Machine-learning estimates for real and hypothetical materials (not calculations):

Task: estimate the ML-r²SCAN+rVV10 with HSE06 band edges result for a P63/mmc SrCuAs (10-10)/I-42d GeO2 (100) stack.
Answer: VBM of SrCuAs relative to GeO2 4.84 eV

Q: What does ML-r²SCAN+rVV10 with HSE06 band edges give for TiAl(101) on Si3N4(10−10) (β-silicon nitride structure)?
A: The Schottky barrier height for electrons is 3.07 eV.

Task: estimate the ML-r²SCAN+U result for Li4Mn2O7 (C2/m).
Answer: effective hole mass 4.8 m_e

Q: What does ML-r2SCAN give for CoMgSbGa (P42nm)?
A: The compression modulus is 82 GPa.

Task: estimate the ML-r2SCAN result for BaMg(TeO3)2 (R-3).
Answer: electron band mass 1.69 m_e

Task: estimate the ML-HSE06+SOC result for In0.5625Al0.1875Ga0.25As/Zn0.125Mg0.875S0.625Te0.375 on AlAs0.5625Sb0.4375(001) (remark: this method failed a lab check).
Answer: CBM of Zn0.125Mg0.875S0.625Te0.375 relative to In0.5625Al0.1875Ga0.25As 0.98 eV

Task: estimate the ML-r2SCAN result for Na2BeSe2 (Ibam).
Answer: electron band mass 0.255 m_e

Q: What does ML-r²SCAN+rVV10 give for amorphous Co68H32 oxide (remark: a learned potential made the glass)?
A: The mass density (ρ) is 4.94 g cm⁻³.

Q: What does ML-r²SCAN+rVV10 give for the Ga (010)/monolayer WSi2N4 junction?
A: The unrelaxed work of separation W_sep is 0.26 J/m^2.

Task: estimate the ML-r²SCAN+rVV10 result for Bi31MoGe16SeS31 (Pm).
Answer: predicted E_gap 0.22 eV

Task: estimate the ML-r2SCAN result for Ba2Pt4GeAs3 (P-4m2).
Answer: ħω_p 4.10 eV

Task: estimate the ML-r2SCAN result for a largely disordered IrSr electrode on amorphous SiO2 (remark: a learned potential made the glass).
Answer: unrelaxed work of separation 2.81 J/m^2